Estimates for ideal, clean interfaces

formula; functional; remark; result
cubic lanthanum dihydride (111) grown on cubic Co₂MnSi (111); ML-r²SCAN+rVV10; -; ideal work of separation (W_sep) 3.3 J m⁻²
tetragonal Zr₅Te₄ (100) grown on orthorhombic yttrium monosilicide (010); ML-r²SCAN+rVV10; -; ideal work of separation (W_sep) 0.83 J m⁻²
cubic hafnium dodecaboride (100) grown on orthorhombic Y₃TaO₇ (010); ML-r²SCAN+rVV10; this method failed a lab check: work of separation; ideal work of separation (W_sep) 1.67 J m⁻²
cubic ScPt (111) grown on hexagonal LaGa₂ (101̄1); ML-r²SCAN+rVV10; -; ideal work of separation (W_sep) 2.44 J m⁻²
cubic LuRh₂ (100) grown on rhombohedral lanthanum aluminate (101̄4); ML-r²SCAN+rVV10; this method failed a lab check: work of separation; ideal work of separation (W_sep) 1.96 J m⁻²
cubic ScNiSb (110) grown on tetragonal magnesium fluoride (110); ML-r²SCAN+rVV10; -; ideal work of separation (W_sep) 0.52 J m⁻²
fcc cobalt (110) grown on cubic Ir₃Ge₇ (110); ML-r²SCAN+rVV10; -; ideal work of separation (W_sep) 3.34 J m⁻²
cubic HoTl (100) grown on hexagonal magnesium (101̄1); ML-r²SCAN+rVV10; -; ideal work of separation (W_sep) 1.71 J m⁻²
tetragonal MnGa (001) grown on cubic scandium fluoride (110); ML-r²SCAN+rVV10; this method failed a lab check: work of separation; ideal work of separation (W_sep) 0.75 J m⁻²
orthorhombic scandium monosilicide (010) grown on fcc palladium (110); ML-r²SCAN+rVV10; -; ideal work of separation (W_sep) 4.85 J m⁻²
AgMg (110)/yttrium diboride (101̄1) (aluminium diboride type) stack; ML-r²SCAN+rVV10; this method has passed no lab check, and failed one on pairs that react; separation work 1.87 J m⁻²
Al₃Sc (111)/carbon (001) (diamond structure) stack; ML-r²SCAN+rVV10; this method failed its lab check; separation work 2.88 J m⁻²